# Neural-network predictions (not first-principles results)

Fm-3m CaTe(100) on P21/m V2O5(001) / ML-r²SCAN+rVV10 with HSE06 band edges / VBM of the film relative to the substrate: 2.6 eV
Sr₈TeAs₇PSe₇ in No. 147 / ML-r2SCAN meta-GGA / isotopically pure average lattice thermal conductivity at 300 K (r2SCAN, BTE): 1.3 W/m-K